Machine-learning estimates, not calculations

C2/m Ni₃Sn₄(001)/Fm-3m Rb₂TeCl₆(110) interface by ML-estimated r2SCAN+rVV10 (remark: this method failed a lab check: work of separation) -> work of separation 0.37 J/m²
R-3m CaCN₂(01-12)/C2/c SrSiO₃(11-1) interface by ML-estimated r2SCAN+rVV10 -> work of separation 0.72 J/m²
Fm-3m GeTe(110) on Imma Zn2SnO4(010) [spinel (110)] by ML-estimated r2SCAN+rVV10 -> work of separation 1.4 J/m²
R-3m PtCoO2(0001) on P-62m Pd2Ge(10-10) by ML-estimated r2SCAN+rVV10 -> work of separation 4.56 J/m²
I4/mcm Hf₂Ge(112)/Pnma Co₂Si(001) interface by ML-estimated r2SCAN+rVV10 -> work of separation 3.95 J/m²
Pnma Cd2GeAs4(001) on F-43m BeS(110) by ML-estimated r2SCAN+rVV10 -> work of separation 0.25 J/m²
P6₃/mmc Ti₂AlN(0001)/P3₁12 V₆C₅(0001) interface by ML-estimated r2SCAN+rVV10 -> work of separation 6.86 J/m²
CuPd(110) on a CeO₂(111) substrate by ML-estimated r2SCAN+rVV10 (remark: this method failed a lab check: a work of adhesion's change between two substrates) -> work of separation 1.41 J/m²
Ta(110) on a TiB(210) substrate by ML-estimated r2SCAN+rVV10 (remark: this method has passed no lab check, and failed one on pairs that react) -> work of separation 4.68 J/m²
Fm-3m Ni(110)/Cmce Ba₂PdF₆(100) interface by ML-estimated r2SCAN+rVV10 (remark: this method failed a lab check: work of separation) -> work of separation 0.97 J/m²
Pm-3m PrMg(100)/I-42d CuInSe₂(110) interface by ML-estimated r2SCAN+rVV10 (remark: this method failed a lab check: work of separation) -> work of separation 2.04 J/m²
R-3m CuRhO2(10-14) on P42/mnm TiO2(100) by ML-estimated r2SCAN+rVV10 -> work of separation 1.91 J/m²
P4/mmm TiAl(101)/P-42₁m BaSe₃(100) interface by ML-estimated r2SCAN+rVV10 (remark: this method failed a lab check: work of separation) -> work of separation 2.52 J/m²
P6/mmm LaGa₂(10-12)/Fm-3m Ir(100) interface by ML-estimated r2SCAN+rVV10 -> work of separation 4.04 J/m²
P4₂/mnm GeO₂(110)/Cmce KO(110) interface by ML-estimated r2SCAN+rVV10 -> work of separation 1.33 J/m²
I4/mcm CuAl₂(101)/P-62m Pt₂Ge(11-21) interface by ML-estimated r2SCAN+rVV10 -> work of separation 3.24 J/m²
Pm-3m ScPd₃(110)/Fm-3m Pd(110) interface by ML-estimated r2SCAN+rVV10 -> work of separation 4.77 J/m²
Fm-3m Li2Se(110) on P4mm BaTiO3(100) by ML-estimated r2SCAN+rVV10 -> work of separation 1.01 J/m²
R3m MoS2(0001) on P21/m PbTi3O7(001) by ML-estimated r2SCAN+rVV10 -> work of separation 0.33 J/m²
C2/c Pd₅B₂(100)/P2₁/m Pt₆Si₅(001) interface by ML-estimated r2SCAN+rVV10 -> work of separation 3.34 J/m²
Pm-3m Pd₃Sn(110)/Fm-3m KI(110) interface by ML-estimated r2SCAN+rVV10 (remark: this method failed a lab check: work of separation) -> work of separation 0.85 J/m²
Fm-3m YSb(100)/I4₁md NbP(101) interface by ML-estimated r2SCAN+rVV10 -> work of separation 1.66 J/m²
Cmcm ZrSi2(010) on Fd-3m MgSc2S4(100) by ML-estimated r2SCAN+rVV10 (remark: this method failed a lab check: work of separation) -> work of separation 1.44 J/m²
Fd-3m NdMg₂(111)/Fm-3m HoTe(100) interface by ML-estimated r2SCAN+rVV10 -> work of separation 1.32 J/m²
P63/mmc Tc(10-11) on R-3m Ba3P2O8(0001) by ML-estimated r2SCAN+rVV10 (remark: this method failed a lab check: work of separation) -> work of separation 0.85 J/m²
Fm-3m Pd(111)/Pbca HfO₂(010) interface by ML-estimated r2SCAN+rVV10 (remark: this method failed a lab check: work of separation) -> work of separation 1.55 J/m²
I-4 Zr3Te(110) on R-3m LiPb(01-12) by ML-estimated r2SCAN+rVV10 -> work of separation 2.23 J/m²
R-3m TlSbTe₂(0001)/Cmme Pb₂OClF(111) interface by ML-estimated r2SCAN+rVV10 -> work of separation 0.29 J/m²
R-3m Ti₈C₅(01-15)/Pm-3m HoRh(100) interface by ML-estimated r2SCAN+rVV10 -> work of separation 3.96 J/m²
Pm-3m ZrIr3(111) on P63/mmc Ti3Al(0001) by ML-estimated r2SCAN+rVV10 -> work of separation 5.66 J/m²
CoAl(110) on a NiGe(111) substrate by ML-estimated r2SCAN+rVV10 (remark: this method has passed no lab check, and failed one on pairs that react) -> work of separation 3.02 J/m²
P-3m1 Ag₂F(10-10)/Pm-3m MgAu(111) interface by ML-estimated r2SCAN+rVV10 -> work of separation 2.6 J/m²